These calculated values have been blurred a little, so none is exact

crystal  symmetry  case  method  remark  result
monoclinic HfO2  P21/c  Ti on Hf's site next to a vacancy of Hf  approximate HSE06  the host may rearrange around Ti_Hf–v_Hf(-1); Ti_Hf–v_Hf can rearrange into a lower defect; the host may rearrange around v_Hf(-1)  pair binding energy for Ti_Hf^{0} + V_Hf^{1-} ⇌ (Ti_Hf-V_Hf)^{1-} (positive = bound) 0.47 eV
ordered Hf0.5Zr0.5O2  Pc  (C_O–Ta_Hf) defect complex, atomically ordered alloy  approximate HSE06  the host may rearrange around C_O–Ta_Hf(+7); C_O–Ta_Hf(+7) may not be converged  (7+/3+) defect level above the top of the valence band 2.23 eV
monoclinic ZrO2  P21/c  Hf on Zr's site next to interstitial O  approximate HSE06  -  pair binding energy for Hf_Zr^{0} + O_i^{2+} ⇌ (Hf_Zr-O_i)^{2+} (positive = bound) -0.02 eV
diamond-cubic silicon  -  diffusion of Si-site B via Si vacancies, q = 0, unpaired electrons: 1  approximate r2SCAN  -  E_mig for 3D diffusion 1.88 eV
alpha-quartz silicon dioxide  P3221  (F_i–F_i) defect complex  approximate HSE06  the host may rearrange around F_i–F_i(0); F_i can rearrange into a lower defect  pair binding energy for neutral pair from neutral constituents (positive = bound) 1.93 eV
theta-aluminum oxide  -  (N_O–V_Al) defect complex  approximate HSE06  N_O–v_Al(+2) can rearrange into a lower defect; N_O–v_Al can rearrange into a lower defect  (3+/2+) defect level above the top of the valence band 1.11 eV
wurtzite gallium(III) nitride  -  (P_N–P_N) defect complex  approximate HSE06  -  pair binding energy for E_F at midgap (positive = bound) -0.03 eV
4H-SiC  P63mc  Be on Si's site next to Mg on Si's site  approximate HSE06  -  (1-/2-) defect level above the top of the valence band 0.5 eV
wurtzite aluminum nitride  -  (C_N–Hf_Al) defect complex  approximate HSE06  -  pair binding energy for neutral pair from neutral constituents (positive = bound) 4.27 eV
α-quartz germania  P3121  Al_Ge defect  approximate HSE06  -  (0/1-) defect level above the top of the valence band 0.87 eV
InGaZnO4  P2/m  Sn on Ga's site next to Zn on Ga's site, an ordered alloy  approximate HSE06  -  pair binding energy for neutral pair from neutral constituents (positive = bound) 2.87 eV
cubic gallium(III) arsenide  -  (N_As–Zn_Ga) defect complex  approximate HSE06  -  pair binding energy for N_As^{0} + Zn_Ga^{1-} ⇌ (N_As-Zn_Ga)^{1-} (positive = bound) 0.54 eV